Output of a DFT surrogate for known or invented materials (not simulated directly)

P2₁/c La₂SiO₅(101̄)/Fm3̄m CaF₂(110) interface by ML-r2SCAN+rVV10 with HSE06 band edges => valence offset (film less substrate) 2.83 eV
β-AlGaO₃–β-Al₁.₅In₀.₂₅Ga₀.₂₅O₃ heterointerface (substrate: β-Al₀.₅Ga₁.₅O₃(001)) by an ML model of a dielectric-dependent hybrid + spin-orbit coupling (remark: this method failed a lab check) => hole barrier from the first layer into the second 0.15 eV
CaCl₂·H₂O (space group Pnma, orthorhombic) by ML-r2SCAN+rVV10 => bulk modulus 30.6 GPa
a-Ta₂₅.₈Mg₄.₉O₆₉.₃ by ML-r2SCAN with HSE06's shift (remark: a learned potential made the glass; this method failed a lab check) => predicted Tauc gap 4.72 eV
Ca₉Si₂As₃P₂ (space group P4/mmm, tetragonal) by ML-DFT-r2SCAN => plasma frequency 1.56 eV
InAu₈Ge₂ (space group I4mm, tetragonal) by ML-DFT-r2SCAN => plasma frequency 5.27 eV
zinc metatitanate (space group R3̄, rhombohedral), interstitial N atom by an ML model of the study of a defect (r2SCAN, against HSE06's band edges) (remark: further charges may be stable) => defect's formation energy in mid-gap, under the growth that favours it 5.35 eV
P6̄2m TaN(101̄0) contact on R3̄m Ba₃V₂O₈(011̄2) by ML-r2SCAN+rVV10 with HSE06 band edges (remark: this method failed a lab check) => electron barrier 0.97 eV
monolayer MoSe2 on Mo(111) by ML-r2SCAN+rVV10 => unrelaxed work of separation 1.67 J/m²
P21/c Pd7Se2(001) on Fm-3m SrF2(111) by ML-r2SCAN+rVV10 with HSE06 band edges (remark: this method failed a lab check) => electron barrier 3.79 eV
In₀.₆₈₇₅Ga₀.₃₁₂₅As₀.₆₈₇₅Sb₀.₃₁₂₅–Al₀.₆₈₇₅Ga₀.₃₁₂₅As₀.₅₆₂₅Sb₀.₄₃₇₅ heterointerface (substrate: In₀.₈₁₂₅Al₀.₁₈₇₅P(001)) by ML-HSE06 + spin-orbit coupling (remark: this method failed a lab check) => hole barrier from the first layer into the second 0.43 eV
RbSrAs (space group F-43m), (100) surface by ML-DFT-r2SCAN => ionization energy 2.46 eV
LuGe₂O₅F (210) surface (space group Pnma, orthorhombic), from the bulk band edges by ML-DFT-r2SCAN => ionization energy 8.03 eV
Cr₅H₃ (space group I4/mcm, tetragonal), Cr vacancy diffusion, path: the easiest by ML-r2SCAN on a learned potential's paths => migration barrier 1.65 eV
K₀.₅Ag₀.₅Nb₀.₅Sb₀.₅O₃–Ca₀.₅Pb₀.₅Hf₀.₅Ge₀.₅O₃ heterointerface (substrate: CaHfO₃(001)) by an ML model of a dielectric-dependent hybrid + spin-orbit coupling (remark: this method failed a lab check) => electron barrier from the first layer into the second 1.34 eV
Ti₃C₂As (space group R3̄m, rhombohedral) by ML-revTPSS => predicted band gap 0.00 eV
Sn₃S₂Br₂ (space group C2/m, monoclinic) by ML-r2SCAN+rVV10 => hole mass 0.45 m_e
CaCs₄I₆ (space group R3̄c, rhombohedral) by ML-DFT-r2SCAN => electronic permittivity by r2SCAN 3.01
Ga₄Sr₄GeTe₉O₃ (space group P2/m, monoclinic) by ML-DD-r2SCANH with spin-orbit coupling => predicted band gap 1.53 eV
Ti3Ga on In2AsP(001) by ML-r2SCAN with HSE06 band edges (remark: this method failed a lab check) => electron barrier -0.08 eV
Sn₂CuSb₃ (space group Cc, monoclinic) by ML-DFT-r2SCAN => predicted band gap 0.00 eV
Sn₃MgK (102) surface (space group I4mm, tetragonal) by ML-DFT-r2SCAN => surface energy 0.37 J/m²
Lu₃ScO₆ (space group Ibam, orthorhombic) by ML-DFT-r2SCAN => predicted band gap 3.97 eV
a-La₂₄.₈Si₁₅.₉O₃₉.₇N₁₉.₆ by an ML model of a learned potential => density 5.23 g/cm³
a-Ge₁₆.₈Bi₁₆.₈Ba₃.₇O₆₂.₆ by ML-r2SCAN+rVV10 (remark: a learned potential made the glass) => density 6.52 g/cm³
SnPdBaS₄ (112) surface (space group I4/mcm, tetragonal) by ML-RPBE => adsorption energy of OH by RPBE 0.57 eV
HfSr₂O₄ (space group I4/mmm, tetragonal) by ML-DFT-r2SCAN => mean linear thermal expansion at 300 K 9.8 ppm/K
CoLa₃O₆ (32̄1̄2) surface (space group R3̄, rhombohedral) by ML-DFT-r2SCAN => surface energy 0.91 J/m²
Ba6Mg4Se5S5 (space group Pm) by ML-DFT-r2SCAN (remark: without LO-TO splitting) => highest zone-center phonon 375 cm⁻¹
Y3AlO6 (space group Ia-3), Tc on O's site by an ML model of the study of a defect (r2SCAN, against HSE06's band edges) (remark: further charges may be stable) => defect's formation energy in mid-gap, under the growth that favours it 2.21 eV
Ge₇Si₉ (space group Pm, monoclinic), missing Ge atom by ML-DFT-HSE06 (remark: further charges may be stable) => transition level above valence band (0/-1) 0.49 eV
ML PbI₂ on an Os(101̄0) electrode by ML-r2SCAN+rVV10 => unrelaxed work of separation 0.85 J/m²